At the ML-DFT (r2SCAN) level, Cr3Ga5O12 (Pmm2, #25) shows a modulus of rigidity (G) of 85 GPa. According to ML-DFT (r2SCAN), ScAsO3 (P3m1) has a hole mass of 2.31 m_e. At the ML-DFT (r2SCAN) level, MgAgAl4 (C2/m, #12) shows a formation energy per atom of 0.02 eV per atom. According to ML-r2SCAN+rVV10, CaIn2P2(0001) [P63/mmc]/Ta2B(001) [I4/mcm] (remark: this method failed a lab check) has a work of separation per unit area of 3.03 J/m². According to ML-DFT (r2SCAN), a Mg2VO3(10-12) slab (P-3m1, #164) has a valence band maximum below the vacuum level of 1.86 eV. At the ML-DFT (r2SCAN) level, Pt4GaSb (P4/mmm, #123) shows a formation energy per atom of -0.43 eV per atom. At the ML-r2SCAN+U level, Rb3CrMoF12 (Cmc21, #36) shows an effective mass of electrons of 24.3 m_e. At the ML-r2SCAN with HSE06 band edges level, interstitial Mg in Mg2P2O7 (P21/c) (in the growth that favours it most) (remark: further charges may be stable) shows a formation energy for E_F in the middle of the band gap of 3.05 eV.